ML-DD-r2SCANH with spin-orbit coupling predicts that triclinic K6Lu4Zn2Te3S8 [P-1] has an estimated band gap of 2.82 eV.

ML-HSE06 + SOC predicts that the In0.5Al0.3125Ga0.1875As/Ga0.1875In0.8125P heterojunction grown on In0.012Al0.988As(110) (remark: this method failed a lab check) has an electron barrier from the first layer into the second of 0.02 eV.

ML-r2SCAN with HSE06 band edges gives Zn vacancy in Cu2ZnGeSe2Te2 [Pm] (remark: further charges may be stable) a transition level above valence band (0/-1) of 0.03 eV.

ML-r2SCAN+rVV10 predicts that a (010) slab of orthorhombic Ca2PdH4 [Pnma] has an ionization energy of 4.03 eV.